Neural-network predictions for materials that may not exist (not first-principles results).

At the ML-r2SCAN level, a neutral Fe-site vacancy (V_Fe) in SnAl₃Fe₄ (Im3̄m) (Fe-rich) shows a defect formation energy of 0.07 eV.
According to an ML model of a dielectric-dependent hybrid with spin–orbit coupling, PbHfO3/PbTiO3 on SrTiO3(001) (remark: this method failed a lab check) has a hole barrier from the first layer into the second of -0.20 eV.
According to ML-r2SCAN, La₅Si₃ deposited on AlN(0001) has an interface energy of 1.49 J/m².
According to ML-DD-RSH-CAM, a Li-site vacancy (V_Li) in Li₆O₄ (P3̄m1) (remark: further charges may be stable) has a transition level above valence band (0/-1) of 2.44 eV.